Properties predicted by machine learning for real and hypothetical materials (not calculations)

[ML-HSEsol] RaAl4S7 (space group Pc): ion-clamped dielectric constant = 4.37
[ML-HSE06] AgTcS4 (space group I41/a): ion-clamped dielectric constant = 8.5
[ML-r2SCAN] ZnAl2GeN4 (space group Pc): ion-clamped dielectric constant = 4.75
[ML-r2SCAN] Na6HgTe3 (space group I4/mmm): r2SCAN-calculated ε_inf = 5.26
[ML-HSE06] Si7Te10 (space group R32): ion-clamped dielectric constant = 7.43
[ML-r2SCAN] Ba5CaTi2CrO13 (space group P21/m): ion-clamped dielectric constant = 3.96
[ML-r2SCAN] AlInBiBO6 (space group P21/c): ion-clamped dielectric constant = 4.33
[ML-r2SCAN+U+rVV10 and HSE06] BiF4 (space group C2/c): ion-clamped dielectric constant = 2.96
[ML-HSE06] LuTlMo6PbSe10 (space group Pmmm): ion-clamped dielectric constant = 12.2
[ML-r2SCAN] Cs2BaI4 (space group C2): ion-clamped dielectric constant = 2.99
[ML-HSE06] Ba2MgS3 (space group Pnma): ion-clamped dielectric constant = 4.47
[ML-HSE06] Ga2Te2Se (space group Imm2): ion-clamped dielectric constant = 7.92
[ML-HSE06] Ba2Cr4As2O11 (space group P21): ion-clamped dielectric constant = 3.50
[ML-HSE06] Na6Ca4ThUSe12 (space group P1): ion-clamped dielectric constant = 5.19
[ML-r2SCANh] FeInTeO6 (space group P-421m): ion-clamped dielectric constant = 4.52
[ML-HSE06] SrMg3GeN4 (space group Cm): ion-clamped dielectric constant = 4.93
[ML-r2SCAN and r2SCAN+rVV10] SrSb2F8 (space group C2/m): ion-clamped dielectric constant = 2.71
[ML-HSE06] SrAl2Te4 (space group P21/c): ion-clamped dielectric constant = 6.50
[ML-r2SCAN] Cu2CdSiTeS3 (space group Cm): r2SCAN-calculated ε_inf = 7.69
[ML-r2SCAN+U and HSE06] BaNi(SbO4)(OH) (space group P212121): ion-clamped dielectric constant = 3.54
[ML-HSE06] cadmium pyrovanadate (Cd2V2O7) (space group P6/mmm): ion-clamped dielectric constant = 3.74
[ML-HSE06] Ba3RaAl8Se16 (space group P-1): ion-clamped dielectric constant = 4.92
[ML-HSE06, on the structure from r2SCAN+rVV10] Ba2B6O11 (space group P-1): electronic contribution to the relative permittivity at the HSE06 level = 2.65
[ML-HSE06] Ba3Sr3Si4Sn4P12 (space group P21/m): ion-clamped dielectric constant = 9.0
[ML-HSE06] LiGa5S8 (space group P-42m): ion-clamped dielectric constant = 5.12
[ML-HSE06] CaSn(H2PO2)6 (space group R-3): ion-clamped dielectric constant = 2.41
[ML-HSE06] SrLiGa3BS7 (space group P-1): ion-clamped dielectric constant = 4.83
[ML-r2SCAN] HgAl4As4S (space group R3m): r2SCAN-calculated ε_inf = 8.4
[ML-HSE06] zinc indium telluride (ZnIn2Te4) (space group I-4): ion-clamped dielectric constant = 8.3
[ML-r2SCAN] Sc2GaF9 (space group P-3m1): ion-clamped dielectric constant = 2.10
[ML-r2SCAN] calcium tellurate (CaTeO4) (space group P21/c): ion-clamped dielectric constant = 3.62
[ML-r2SCAN] RaY2Se4 (space group Pnma): ion-clamped dielectric constant = 6.07